According to ML-DFT (r2SCAN), the interface between MoAl5 and O-terminated diamond(001) has a γ_int of -4.03 J m⁻².
According to ML-r²SCAN and r²SCAN+rVV10, In3AsS6 (space group C2) has a static dielectric constant ε_0 of 21.1.
At the ML-DFT-PBEsol level, the NaVP2S6 (010) surface (space group Fdd2) shows a valence band maximum below the vacuum level of 5.70 eV.
According to ML-DD-RSH-CAM, a Cd(i) center in CdTi2O5 (space group Cmcm) (remark: further charges may be stable) has a (+1/0) donor level above the valence band of 4.68 eV.
According to ML-r²SCAN+rVV10, Si35.4Al1.9O40.8N21.9 glass (remark: a learned potential made the glass) has a Young's modulus of 131 GPa.
At the ML-DFT (r2SCAN) level, Ca3Co4P4 (space group I-43m) shows a bulk modulus of 121 GPa.
At the ML-r²SCAN on a learned potential's paths level, migration of the Zr vacancy in Zr6BeB11 (space group P-62m) (path: the easiest) shows a migration energy of 4.27 eV.
According to ML-r²SCAN+U and HSE06, CrTiWO6 (space group P4_2nm) has an ε_∞ of 6.41.
At the ML-r²SCAN+rVV10 level, Rh(001) on Hf-ended SrHfO3(010) (orthorhombic perovskite structure) (remark: this method failed a lab check) shows a work of separation of 1.77 J m⁻².
According to ML-hybrid DFT (HSE06), CaAl2Si3O10 (space group Pccn) has an estimated band gap of 6.87 eV.
According to ML-HSE06 with spin–orbit coupling, the junction between GaAsSb (31.25% Sb) and InAlAs (56.25% In) (substrate: InP(001)) (remark: this method failed a lab check) has a VBO (GaAs0.6875Sb0.3125 − In0.5625Al0.4375As) of 0.57 eV.
According to ML-DFT (r2SCAN), Ni4P5Rh4 (space group R-3) has an elastic shear modulus of 65 GPa.
At the ML-r²SCAN with HSE06 band edges level, Sc3RuC4 on AlGaN2(000-1) (remark: this method failed a lab check) shows an n-type SBH of 1.37 eV.
According to ML-r²SCAN+rVV10, Hf27.9B6.5O65.6 glass (remark: a learned potential made the glass) has a Young's modulus of 137 GPa.
According to ML-r²SCAN+rVV10, barium-tellurium-selenium glass (51 at.% Ba, 30 at.% Te and 19 at.% Se) (remark: a learned potential made the glass) has a ΔE_form of -1.63 eV/atom.
At the ML-DFT (r2SCAN) level, a dilute Ag dopant in A15 wolfram shows a solution enthalpy referenced to the pure solute element of 2.36 eV.
At the ML-r²SCANh level, Mg3ZrHf2N6 (space group Cc) (remark: without LO-TO splitting) shows a highest-frequency Γ mode without LO–TO splitting of 704 1/cm.
At the ML-DFT (r2SCAN) level, InCoSb (space group P-62m) shows a bulk modulus of 88 GPa.
At the ML-DFT (r2SCAN) level, BaPt3As (space group I4mm) shows a ΔE_f of -0.72 eV/atom.
At the ML-DFT (r2SCAN) level, Cu3Zn on amorphous ZrO2 (remark: a learned potential made the glass; this method failed a lab check) shows an effective workfunction Φ_eff of 4.02 eV.
According to ML-r²SCAN+rVV10, Sn25.3Zr4.7Ti3.3O66.7 glass (remark: a learned potential made the glass) has a Young's modulus of 129 GPa.
At the ML-DFT (r2SCAN) level, the NbSbS5 (010) surface (space group C2/c) shows a γ_surf of 0.07 J m⁻².
According to ML-DFT (r2SCAN), UHfNb2N4 (space group R3m) has a ΔE_f of -1.51 eV/atom.
According to ML-r²SCAN+rVV10, Li2CaGe2Te4 (space group R-3m) (remark: without LO-TO splitting) has a highest-frequency Γ mode without LO–TO splitting of 326 1/cm.